According to ML-r2SCAN, amorphous GeO₂-Sc₂O₃-TiO₂ (molar ratio 59.9:19.8:20.4) (remark: a learned potential made the glass) has an E_form of -2.72 eV atom⁻¹.
According to ML-r2SCAN, amorphous Al₂O₃-Y₂O₃-SiO₂-Ta₂O₅ (molar ratio 41.5:20.3:30.5:7.6) (remark: a learned potential made the glass) has an E_form of -3.24 eV atom⁻¹.
According to ML-r2SCAN, amorphous Ta₂O₅-La₂O₃-Al₂O₃ (molar ratio 62:22:16) (remark: a learned potential made the glass) has an E_form of -3.14 eV atom⁻¹.
According to ML-r2SCAN, amorphous Ga₂O₃-Sc₂O₃ (molar ratio 69:31) (remark: a learned potential made the glass) has an E_form of -2.63 eV atom⁻¹.
According to ML-r2SCAN+D3, amorphous Se₆₉S₂₄Y₇ (remark: a learned potential made the glass) has an E_form of -0.07 eV atom⁻¹.
At the ML-r2SCAN level, amorphous Si87Al7Nb6 oxide (remark: a learned potential made the glass) shows an E_form of -2.92 eV atom⁻¹.
According to ML-r2SCAN, amorphous Si51La31Sr18 oxide (remark: a learned potential made the glass) has an E_form of -3.30 eV atom⁻¹.
At the ML-r2SCAN+D3 level, amorphous Ge36Si9Te55 (remark: a learned potential made the glass) shows an E_form of 0.06 eV atom⁻¹.
According to ML-r2SCAN, amorphous SiO₂-Al₂O₃ (molar ratio 77.3:22.7) (remark: a learned potential made the glass) has an E_form of -2.96 eV atom⁻¹.
At the ML-r2SCAN+D3 level, amorphous Ge₃₉S₃₇Ga₁₆Sb₈ (remark: a learned potential made the glass) shows an E_form of -0.22 eV atom⁻¹.
At the ML-r2SCAN level, amorphous Si38Mg30Mn28Ta4 oxide (remark: a learned potential made the glass) shows an E_form of -2.65 eV atom⁻¹.
At the ML-r2SCAN level, amorphous Se70La30 oxide (remark: a learned potential made the glass) shows an E_form of -2.08 eV atom⁻¹.